A fitted model's guesses for possibly hypothetical materials (not simulated directly).

ML-r2SCAN on a learned potential's paths predicts that Mg migration by the interstitial mechanism in SrTbMg2 (Pnma) (path: the easiest) has a migration energy barrier of 0.25 eV.

ML-r2SCAN+rVV10 on a learned potential's paths gives Bi diffusion via vacancies in Bi2OTe2 (P4/nmm) (ion charge: 3, path: the easiest) a migration energy barrier of 0.92 eV.

ML-r2SCAN on a learned potential's paths predicts that Sn migration by the interstitial mechanism in Sr3Ca6Zr2SnO15 (P-1) (charge: 2, path: the easiest) has a migration energy barrier of 1.08 eV.

ML-r2SCAN on a learned potential's paths gives Nb migration by the vacancy mechanism in HfNbNi2 (P4/nmm) (path: the easiest) a migration energy barrier of 1.08 eV.

ML-HSE06 on a learned potential's paths gives Cd diffusion via vacancies in CsRb2CdF5 (Immm) (ion charge: 1, path: the easiest) a migration energy barrier of 1.52 eV.

ML-r2SCAN+rVV10 on a learned potential's paths gives migration of the Cd interstitial in CdS (Fm-3m) (ion charge: 2, path: the easiest) a migration energy barrier of 0.28 eV.

ML-r2SCAN on a learned potential's paths gives Ga migration by the interstitial mechanism in Co7NiGa16 (Fm-3m) (path: the easiest) a migration energy barrier of 0.80 eV.

ML-r2SCAN on a learned potential's paths predicts that Mg diffusion via vacancies in MgSi2O5 (P-1) (ion charge: 2, path: the easiest) has a migration energy barrier of 2.42 eV.

ML-HSE06 on a learned potential's paths gives Ba migration by the vacancy mechanism in Ba7SrTi8O24 (I4mm) (charge: 2, path: the easiest) a migration energy barrier of 4.36 eV.

ML-HSE06 on a learned potential's paths predicts that migration of the Ba interstitial in BaGa4O7 (C2/c) (ion charge: 2, path: the easiest) has a migration energy barrier of 0.60 eV.

ML-r2SCAN+rVV10 on a learned potential's paths gives Rb diffusion via vacancies in ordered Cs0.5Rb1.5CuAs (Pm) (ion charge: 2, path: the easiest) a migration energy barrier of 0.31 eV.

ML-r2SCAN on a learned potential's paths gives O diffusion via vacancies in Sc2O3 (Ia-3) (ion charge: -2, path: the easiest) a migration energy barrier of 0.96 eV.

ML-r2SCAN on a learned potential's paths gives migration of the Rh interstitial in Rh3In (Pm-3m) (path: the easiest) a migration energy barrier of 0.46 eV.

ML-r2SCAN on a learned potential's paths predicts that Cu diffusion via vacancies in Cu3BiS4 (Pmn2_1) (ion charge: 1, path: the easiest) has a migration energy barrier of 0.70 eV.

ML-HSE06 on a learned potential's paths predicts that migration of the Mg interstitial in Mg3WN4 (Pmn2_1) (ion charge: 2, path: the easiest) has a migration energy barrier of 0.64 eV.

ML-HSE06 on a learned potential's paths gives migration of the O interstitial in C7H6O4 (P-1) (path: the easiest) a migration energy barrier of 0.79 eV.

ML-HSE06 on a learned potential's paths gives migration of the Zn interstitial in SrZn2P2 (P-3m1) (ion charge: 3, path: the easiest) a migration energy barrier of 0.65 eV.

ML-r2SCAN on a learned potential's paths predicts that Mg migration by the interstitial mechanism in MgB3C2N (C2/c) (charge: 2, path: the easiest) has a migration energy barrier of 0.70 eV.

ML-r2SCAN on a learned potential's paths gives Sr diffusion via vacancies in SrZrOSe2 (P2_12_12_1) (ion charge: 2, path: the easiest) a migration energy barrier of 1.29 eV.

ML-r2SCAN on a learned potential's paths predicts that Ag diffusion via vacancies in Ag3PO4 (P-43n) (ion charge: 1, path: the easiest) has a migration energy barrier of 0.03 eV.

ML-HSE06 on a learned potential's paths predicts that Au migration by the vacancy mechanism in AuInS2 (P-4m2) (charge: 1, path: the easiest) has a migration energy barrier of 0.62 eV.

ML-r2SCAN on a learned potential's paths gives O diffusion via vacancies in InGeSbO6 (P312) (ion charge: -2, path: the easiest) a migration energy barrier of 1.34 eV.

ML-r2SCAN on a learned potential's paths gives migration of the O interstitial in Sc2TaI6O2 (Pc) (path: the easiest) a migration energy barrier of 0.83 eV.

ML-HSE06 on a learned potential's paths gives Se migration by the interstitial mechanism in WTcSe4 (P-6m2) (path: the easiest) a migration energy barrier of 0.32 eV.

ML-r2SCAN on a learned potential's paths gives N diffusion via vacancies in Ti7OsN8 (Pbam) (path: the easiest) a migration energy barrier of 2.93 eV.

ML-r2SCAN on a learned potential's paths gives Y diffusion via vacancies in Y3Ni2Ge7 (Cmmm) (path: the easiest) a migration energy barrier of 2.23 eV.

ML-HSE06 on a learned potential's paths predicts that Mg diffusion via vacancies in Mg2GeO4 (R-3) (ion charge: 2, path: the easiest) has a migration energy barrier of 0.81 eV.

ML-r2SCAN on a learned potential's paths predicts that migration of the S interstitial in In3S4 (R-3m) (path: the easiest) has a migration energy barrier of 0.72 eV.

ML-r2SCAN on a learned potential's paths gives migration of the Sn interstitial in SnWN2 (P2/m) (path: the easiest) a migration energy barrier of 0.50 eV.

ML-HSE06 on a learned potential's paths predicts that Te migration by the vacancy mechanism in Sb2Te3 (Pnma) (charge: -2, path: the easiest) has a migration energy barrier of 0.57 eV.

ML-r2SCAN on a learned potential's paths gives Si diffusion via vacancies in Cs2PbSi (I-42d) (ion charge: 2, path: the easiest) a migration energy barrier of 1.06 eV.

ML-r2SCAN+U on a learned potential's paths gives Ta migration by the vacancy mechanism in Fe2Ta2O7 (Fd-3m) (charge: 3, path: the easiest) a migration energy barrier of 2.64 eV.